Estimated by a model fitted to DFT

ML-DFT-HSE06 run on 3C-silicon carbide, pair made of a strontium-on-silicon substitution and a chlorine-on-carbon substitution (remark: shallow levels aren't counted) finished: transition level above valence band (+2/+1) = 0.46 eV